The following values are all machine-learning estimates of the named functional's results, rather than calculations or measurements. Some random noise has been added.

Entry for interstitial Ta next to B occupying one Si site in Si (Fd-3m): ML-estimated HSE06 neutral-state binding energy = 1.9 eV.
Within the ML-estimated HSE06 approximation, the sequential binding energy (energy with which the preformed neutral cluster holds one further neutral interstitial) for an extra S atom between lattice sites added to a complex of one vacancy and two P on adjoining lattice sites in Ge takes the value 2.6 eV.
System: a pair of adjacent defects in Ge (Fd-3m) comprising substitutional F on the Ge site and an extra F atom between lattice sites (remark: all defects neutral); functional: ML-estimated HSE06; binding energy: 1.7 eV.
The ML-estimated HSE06 data give the incremental interstitial binding energy for one Nb atom in an interstitial position trapped by a complex of one vacancy and two Be on adjoining lattice sites in Ge (remark: all defects neutral) as about 2.8 eV.
Turning to a monovacancy with one Zn and two N substituted in its first shell in silicon, the ML-estimated HSE06 total binding energy (neutral cluster relative to all its separate neutral parts, positive if bound) amounts to 6.3 eV.
Next is a complex of F substituting for Si and Re at a site normally held by Si at nearest-neighbour separation in Si, where ML-estimated HSE06 puts the association energy (energy released on pairing, with all species neutral) at 2.44 eV.
Q: What is the ML-estimated HSE06 interstitial detachment energy (cost of moving the added interstitial far from the cluster, all species neutral) for the complex formed when the Sc_i defect joins a complex of one vacancy and one Se on adjoining lattice sites in Si (Fd-3m)? A: 2.91 eV.
The ML-estimated HSE06 data give the pair binding strength (energy by which the neutral pair lies below its separate neutral constituents) for a pair of adjacent defects in Si comprising Al at an interstitial site and Ni at an interstitial site as 1.2 eV.
The value we adopt for the ML-estimated HSE06 neutral complex binding energy of the 1NN complex of interstitial Mo with an extra B atom between lattice sites in germanium is 2.01 eV.
Within the ML-estimated HSE06 approximation, the binding energy (neutral pair relative to its separate neutral parts, positive if bound) for the 1NN complex of Al at an interstitial site with Ga substituting for Si in SiGe (F-43m) takes the value 1.32 eV.
Entry for a pair of adjacent defects in Ge comprising an interstitial F atom and the La-on-Ge substitution: ML-estimated HSE06 binding energy (drop in energy from two distant neutral defects to one neutral pair) = about 1.5 eV.
Property: neutral-state binding energy; system: the Cl_Ge substitutional defect and Cr at an interstitial site side by side in germanium; ML-estimated HSE06 value: 2.2 eV.
Here the neutral-pair binding energy for a defect pair in SiGe with Fe occupying one Ge site next to one Zr atom in place of a host Si atom is given by ML-estimated HSE06 as 1.39 eV.
Q: What is the ML-estimated HSE06 pair binding energy (energy of the isolated neutral defects minus that of the neutral pair) for the nearest-neighbour pair of Mg at a site normally held by Si and a single Na atom replacing Si in silicon? A: about 2.0 eV.
The ML-estimated HSE06 prediction for the neutral complex binding energy of the first-neighbour pair formed by the Mo interstitial and substitutional Cl on the Si site in Si is 2.2 eV.
